Properties predicted by machine learning.

With ML-PBEsol, we obtain for MoB<sub>3</sub> (space group R-3m) an intrinsic resistivity at 300 K of 15.8 micro-ohm cm. With ML-r²SCAN, we obtain for GaRhTh (space group P-62m) an intrinsic resistivity at 300 K of 48 micro-ohm cm. With ML-PBEsol + spin-orbit coupling, we obtain for ordered Hf<sub>0.5</sub>Ti<sub>0.5</sub>Ge (space group Cm) an intrinsic resistivity at 300 K of 38.8 micro-ohm cm. With ML-r²SCAN, we obtain for SnNbHf (space group P-6m2) an intrinsic resistivity at 300 K of 39.1 micro-ohm cm. Calculations on NiCu<sub>2</sub>Mg (space group Fm-3m) with ML-r²SCAN yield an intrinsic resistivity at 300 K of 4.24 micro-ohm cm. Calculations on Ti<sub>3</sub>Ba<sub>13</sub>N<sub>3</sub>O<sub>13</sub> (space group Cc) with ML-r²SCAN yield an intrinsic resistivity at 300 K of 112 micro-ohm cm. Calculations on NiFe<sub>2</sub>Nb<sub>9</sub> (space group P1) with ML-r²SCAN yield an intrinsic resistivity at 300 K of 104 micro-ohm cm. With ML-r²SCAN, we obtain for Cu<sub>2</sub>Co<sub>5</sub>La<sub>4</sub> (space group P2/m) an intrinsic resistivity at 300 K of 92 micro-ohm cm. With ML-PBEsol, we obtain for NbLaN<sub>2</sub> (space group P6<sub>3</sub>/mmc) an intrinsic resistivity at 300 K of 35.6 micro-ohm cm. Calculations on Ga<sub>11</sub>TaGe<sub>5</sub> (space group Cmcm) with ML-r²SCAN yield an intrinsic resistivity at 300 K of 67 micro-ohm cm. With ML-r²SCAN, we obtain for ScNi2Si2 (space group I4/mmm) an intrinsic resistivity at 300 K of 15.1 micro-ohm cm. Calculations on Cu<sub>3</sub>Er<sub>4</sub>S<sub>3</sub>O<sub>4</sub> (space group C2/m) with ML-r²SCAN yield an intrinsic resistivity at 300 K of 59 micro-ohm cm.